Output of a DFT surrogate (not calculations)

C-terminated MoC (0001) with a Sc (0001) overlayer by ML-r2SCAN+rVV10 (remark: this method failed a lab check) -> ideal work of separation 6.27 J/m²
CdAl4As4Se [R3m], neutral Al vacancy, Al-rich by ML-DFT (r2SCAN) -> E_f 4.48 eV
Mg2NF (001) (I41/amd) covered by CuAu (001) (P4/mmm), coincidence cell 3 by ML-r2SCAN+rVV10 with HSE06 band edges (remark: this method failed a lab check) -> φ_Bn 1.36 eV
Sc2Pt on AlGaN2(0001) by ML-r2SCAN with HSE06 band edges (remark: this method failed a lab check) -> φ_Bn 1.07 eV
ZnAuY2 [#123] by ML-DFT (r2SCAN) -> formation energy per atom -0.67 eV/atom
C4H7LiO6 [#14], V_O by ML-DD-RSH-CAM (remark: further charges may be stable) -> transition level ε(0/-) measured from the VBM 7.18 eV
CoCuP2O7 [#1] by ML-r2SCAN+U -> average electron effective mass 10.7 m0
interface of InP with HgZnS (31.25% Hg), strained to Al0.1875Ga0.8125As (001) by ML-HSE06 with spin–orbit coupling (remark: this method failed a lab check) -> valence band offset (InP relative to Hg0.3125Zn0.6875S) 0.76 eV
CoGa3 contact to Si (111) by ML-r2SCAN with HSE06 band edges (remark: this method failed a lab check) -> φ_Bn 0.56 eV
C3H5N [#62] by ML-r2SCAN+rVV10 -> average electron effective mass 1.63 m0
Imma Zn2SnO4(001) [spinel (100)] on Fm-3m CaF2(110) by ML-r2SCAN+rVV10 (remark: this method failed a lab check) -> ideal work of separation 1.06 J/m²
RhSc2B6 [#55], neutral V_Sc, Sc-rich conditions by ML-DFT (PBEsol) -> E_f 4.52 eV